Within ML-DFT-r2SCAN, Nb₅AlAs₂ (I4/mcm) is found to have a predicted band gap of 0.0 eV.
Cs₃RbCd₂Cl₈ (P3̄m1) was studied in ML-r2SCAN+rVV10, where its predicted band gap equals 4.6 eV.